A fitted model's guesses.

formula	space group	system	method	remark	result
PdBi2/1L antimonene	-	-	ML-r2SCAN+rVV10	-	unrelaxed work of separation 0.3 J/m²
Li4Mn2O10Si3	C2/c	-	ML-HSE06	-	predicted band gap 4.4 eV
GaAs(001) covered by La2Ni3	-	-	ML-r2SCAN with HSE06 band edges	this method failed a lab check	electron barrier 0.3 eV
3C-SiC channel with an a-BaO dielectric	-	-	ML-r2SCAN with hybrid band edges	a learned potential made the glass; this method failed a lab check	electron barrier 1.4 eV
NaLiSrS2	P3m1	(0001) surface	ML-r2SCAN+rVV10	-	surface energy 0.5 J/m2
CdTe(110) covered by Zr	-	-	ML-r²SCAN	-	interface energy -0.1 J/m²
Ni3Se2Si(150) surface	Immm	-	ML-r²SCAN	-	surface energy 0.5 J/m2
ordered LiSn0.5Si0.5Se2	Cm	-	ML-r²SCAN	-	hole mass 0.6 m_e
ordered InSb0.125As0.875	Pm-3m	-	ML-PBEsol	-	phonon-limited resistivity at 300 K 28 μΩ cm
barium indium uranium sulfide (Ba2InUS6)	P2_1/c	-	ML-r2SCAN, with PBEsol+U's ε∞	-	static permittivity 20
LaSn3 on GaAs(110)	-	-	ML-r²SCAN	-	interface energy 0.2 J/m²
AsSi(0001) surface	P-3m1	-	an ML model of the study of adsorption in HSE06+D4 (starting from r2SCAN+rVV10's structures)	-	adsorption energy of CO by HSE06+D4 0.0 eV
hexagonal Zr(0001) grown on 6H SiC(0001)B	-	-	ML-r2SCAN+rVV10	this method failed a lab check	work of separation 5.7 J/m²
CrB-type BTa(041) surface	-	-	ML-r²SCAN	-	work function 4.5 eV
Sc-Ru-Sr compound Sc4RuSr	P4/mmm	-	ML-r²SCAN	-	predicted band gap 0.0 eV
antifluorite Be2C(111) grown on rhombohedral BaSnF6(11-20)	-	-	ML-r2SCAN+rVV10	this method failed a lab check	work of separation 0.7 J/m²
hexagonal Hf2S(0001)/monoclinic In2Ge2O7(010) contact	-	-	ML-r2SCAN+rVV10 with HSE06 band edges	this method failed a lab check	electron barrier -0.2 eV
Ba16F31HI4Mo2O5	P-1	-	ML-r²SCAN	-	mean electron mass 25 m_e
Se-S-Ge-Ga glass (26 at.% S, 11 at.% Ge and 9 at.% Ga, balance Se)	-	-	an ML model of a learned potential	-	density 3.6 g/cm³
terbium metaborate (TbB3O6)	Ibam	Zn replacing B, growth conditions most conducive to defect formation	ML-r2SCAN with HSE06 band edges	further charges may be stable	formation energy with Fermi level in mid gap 0.3 eV
As7Be8Cu4O32P	P-1	300 K	ML-r²SCAN	-	isotopically pure lattice thermal conductivity 5 W/(m K)
Cs4Ge5O12	R-3m	-	ML-r2SCAN+rVV10	-	bulk modulus 64 GPa
nickel copper germanide (Ni3CuGe)	Cmcm	Cu–Ni antisite pair, charge: 0	ML-r²SCAN	-	energy to exchange two nearby atoms 0.0 eV
La21B6Bi2	Fm-3m	(111) surface	ML-RPBE	-	adsorption energy of H by RPBE -0.8 eV
orthorhombic Si2N2O(110) on a zinc-blende AlSb(111)B substrate	-	-	ML-r2SCAN+rVV10 with HSE06 band edges	-	valence offset (film less substrate) -2.4 eV
CeOTe2V	C2/m	-	ML-r²SCAN	-	energy of formation -1.9 eV/atom
aluminum ruthenium oxide (Al3RuO7)	Amm2	300 K	ML-r²SCAN	-	isotopically pure lattice thermal conductivity 13 W/(m K)
Ga2AsSb(001) covered by TaNi2Ga	-	-	ML-r²SCAN	-	interface energy 0.8 J/m²
Zr2Rh3In2	R-3m	neutral Zr vacancy, Zr-rich	ML-r²SCAN	-	defect formation energy 3.4 eV
Ta-V-Mo-Pt compound Ta2V3Mo4Pt9	Pm	-	ML-r²SCAN	-	predicted band gap 0.0 eV
beryllium zinc tin arsenide (BeZnSn2As4)	I-4	aluminum-on-beryllium substitution (Al_Be)	ML-HSE06	further charges may be stable	transition level above valence band (+1/0) 1.1 eV
cesium molybdenum oxide (Cs2Mo2O7)	P-1	-	ML-r²SCAN	-	hole mass 22 m_e